Surrogate-model predictions for materials that may not exist (not first-principles results)

BiOBr monolayer supported on Sn(100) was studied in ML-r2SCAN+rVV10 with HSE06 band edges (remark: this method failed a lab check), where its n-SBH equals -0.33 eV.
WSi2N4 monolayer supported on TaC(100) was studied in ML-r2SCAN+rVV10 with HSE06 band edges (remark: this method failed a lab check), where its n-SBH equals 0.39 eV.
Within ML-r2SCAN+rVV10 with HSE06 band edges, monolayer ZrSe2 on Ti(10-11) (remark: this method failed a lab check) is found to have an n-SBH of 0.41 eV.
TiS3 monolayer supported on ZrSiS was studied in ML-r2SCAN+rVV10 with HSE06 band edges (remark: this method failed a lab check), where its n-SBH equals 0.33 eV.
WSi2N4 monolayer supported on RuAl(110) was studied in ML-r2SCAN+rVV10 with HSE06 band edges (remark: this method failed a lab check), where its n-SBH equals 1.25 eV.
Within ML-r2SCAN+rVV10 with HSE06 band edges, h-BN monolayer supported on Ni(111) (remark: this method failed a lab check) is found to have an n-SBH of 2.07 eV.
Within ML-r2SCAN+rVV10 with HSE06 band edges, monolayer SnSe on TaC(100) (remark: this method failed a lab check) is found to have an n-SBH of 0.36 eV.
monolayer arsenene on Sn(101) was studied in ML-r2SCAN+rVV10 with HSE06 band edges (remark: this method failed a lab check), where its n-SBH equals 0.70 eV.
Within ML-r2SCAN+rVV10 with HSE06 band edges, h-BN monolayer supported on RuO2(110) (remark: this method failed a lab check) is found to have an n-SBH of 3.92 eV.
Sb2Te3 monolayer supported on NbC(100) was studied in ML-r2SCAN+rVV10 with HSE06 band edges (remark: this method failed a lab check), where its n-SBH equals -0.37 eV.
Within ML-r2SCAN+rVV10 with HSE06 band edges, InSe monolayer supported on Hf(0001) (remark: this method failed a lab check) is found to have an n-SBH of 0.98 eV.
MoSSe monolayer (Se side down) supported on HfTe2 was studied in ML-r2SCAN+rVV10 with HSE06 band edges (remark: this method failed a lab check), where its n-SBH equals 1.21 eV.